Output of a DFT surrogate for possibly hypothetical materials (not calculations)

H8C5BrN3O (P21/c)
functional: ML-r2SCANh
ΔH_f: -0.26 eV per atom

ScHf2TiN4 (P-31c)
functional: ML-r2SCAN
estimated bandgap energy: 0.00 eV